At the ML-r2SCAN+rVV10 with HSE06 band edges level, an YMg(100) (Pm-3m) contact to Ba3In2O6(001) (I4/mmm) (remark: this method failed a lab check) shows an n-type Schottky barrier of -0.46 eV.

At the ML-r2SCAN+rVV10 with HSE06 band edges level, the YOF(0001) (R-3m)/CaMg2N2(10-11) (P-3m1) interface, fit 3 shows a valence band step from CaMg2N2 to YOF of -4.16 eV.

According to ML-r2SCAN+rVV10 with HSE06 band edges, single-layer PbI2/VN(100) (remark: this method failed a lab check) has an n-type Schottky barrier of -0.32 eV.

At the ML-r2SCAN+D4 level, C8H16LiNO [P-1, triclinic] shows a modulus of rigidity of 5.0 GPa.

At the ML-r2SCAN+D3 level, a-As42Te34Se24 (remark: a learned potential made the glass) shows a formation energy of 0.07 eV atom⁻¹.

At the ML-r²SCAN level, Y on top of 3C-SiC(110) shows an interfacial energy of 0.76 J/m2.

At the ML-r²SCAN level, a neutral O vacancy defect in Ga4GeO8 [C2/m, monoclinic] (oxygen-rich environment) shows a formation energy of 4.43 eV.

According to ML-r2SCAN+rVV10 with HSE06 band edges, a ScPd3(110) (Pm-3m) contact to SnO2(100) (P42/mnm) (remark: this method failed a lab check) has an n-type Schottky barrier of -0.36 eV.

According to ML-r2SCAN+U, Ni3Mn2BiO6 [C2/m, monoclinic] has a bulk modulus of 148 GPa.

According to ML-r2SCAN+rVV10 with HSE06 band edges, the Cu2ZnSiTe4(110) (I-42m)/SnO2(110) (P42/mnm) interface, fit 2 has a valence band step from SnO2 to Cu2ZnSiTe4 of 3.14 eV.

According to ML-HSE, TmFeF6 [Fm-3m, cubic] has an optical dielectric constant of 2.08.

At the ML model of a dielectric-dependent hybrid with spin–orbit coupling level, PbSn0.5Ti0.5O3/KNbO3 on PbSnO3(001) (remark: this method failed a lab check) shows a valence band step from KNbO3 to PbSn0.5Ti0.5O3 of 0.49 eV.

According to ML-r2SCAN+rVV10 with HSE06 band edges, the Cu2CdGeTe4(001) (I-42m)/AlPO4(10-10) (P3121) interface has a valence band step from AlPO4 to Cu2CdGeTe4 of 5.94 eV.

At the ML model of the study of a defect (r2SCAN+rVV10, against HSE06's band edges) level, an In dopant on a Si site in Ge4SiSe6 [Cc, monoclinic] (remark: further charges may be stable) shows an energy of formation of the defect with the Fermi energy at the gap centre, in the growth limit that favours it of 0.12 eV.

At the ML-r2SCAN+rVV10 with HSE06 band edges level, Dy on Rb's site in RbH [Fm-3m] (remark: further charges may be stable; 4f levels left out) shows a (+1/0) defect level above the top of the valence band of 3.39 eV.

At the ML-HSE level, the (31-4) surface of Cs2Ac2NpS6 [C2/m] (from the bulk band edges) shows an ionization potential (IP) of 5.20 eV.

According to ML-r²SCAN, Zn2As2O7 [C2, monoclinic] has a bulk modulus of 91 GPa.

At the ML-r2SCAN+rVV10 level, AgN2Te2O6F6 in bilayer form (remark: this method failed a lab check) shows a separation work of 0.290 J/m2.

According to ML-r2SCAN+rVV10, Pd(001) on BiOCl(001) (matlockite structure) (remark: this method failed a lab check) has a work of interfacial separation per unit area of 0.68 J/m2.

At the ML-r²SCAN level, CsBiS2 [P21/c, monoclinic] (remark: without LO-TO splitting) shows a top zone-centre optical mode of 317 cm-1.

According to ML-HSE, a Li vacancy defect in Li3SbSe4 [Pmn21, orthorhombic] (remark: further charges may be stable) has a (0/-1) defect level above the top of the valence band of 0.73 eV.

According to ML-r²SCAN, amorphous Ga46Sb40Ge14 oxide (remark: a learned potential made the glass) has an ε(0) of 12.3.

At the ML-r2SCAN+rVV10 level, a-(PbO)0.56(TeO2)0.19(BaO)0.16(WO3)0.09 (remark: a learned potential made the glass) shows a ρ of 7.17 g/cc.

At the ML-r2SCAN+rVV10 level, C3H5NSe2 [Fddd, orthorhombic] shows a conduction-band effective mass of 1.27 m0.